Estimates from a network trained on simulations for possibly hypothetical materials (not simulated directly):

[ML-r2SCAN with hybrid band edges] monolayer WS2 with a B0.6Y0.4O1.5 overlayer (remark: a learned potential made the glass; this method failed a lab check): conduction band discontinuity (B0.6Y0.4O1.5 minus WS2) = 2.8 eV
[ML-r2SCAN] Ca2MgCu3Sn4 (space group P-4m2, tetragonal): E_form = -0.3 eV per atom
[ML-r2SCAN] TaNiGa (space group F-43m, cubic), neutral nickel vacancy defect, μ_Ni at the Ni-rich limit: formation enthalpy = 3.2 eV
[an ML model of a dielectric-dependent hybrid+SOC] junction between AgNbO3 and SrZrO3, coherently strained to (001)-oriented Ba0.5Pb0.5TiO3 (remark: this method failed a lab check): E_c(SrZrO3) - E_c(AgNbO3) = 2.4 eV
[ML-r2SCAN+rVV10] monolayer ZrSe2 contacted by PtTe: unrelaxed separation energy per unit area = 0.3 J/m2
[ML-r2SCAN+rVV10] GeSi (space group F-43m, cubic), (110) surface: specific surface energy = 1.6 J/m2
[an ML model of the study of a defect (r2SCAN, against HSE06's band edges, with one trapped carrier's self-interaction removed)] Ba3Ga2O6 (space group P21212, orthorhombic), hydrogen interstitial (remark: further charges may be stable): E_form (mid-gap Fermi level, growth conditions favoring the defect) = 0.4 eV
[ML-HSE06] Tl2VNiSnCl9 (space group I4/mmm, tetragonal): predicted bandgap energy = 2.2 eV
[ML-r2SCAN] strontium hydroxide bromide (space group P63mc, hexagonal): modulus of elasticity in shear = 14 GPa
[ML-r2SCAN+rVV10] LiSm2YTe5 (space group P2/c), neutral Li vacancy, Li-rich: formation enthalpy = 2.3 eV
[ML-r2SCAN] SrTb5Ni2Ir3Ru5 (space group Pm, monoclinic): B_0 = 138 GPa
[ML-r2SCAN with HSE06 band edges] MgCo2SnSeS3 (space group P2, monoclinic), platinum interstitial, under the most favorable growth conditions for the defect (remark: further charges may be stable): defect formation energy at mid-gap = 1.8 eV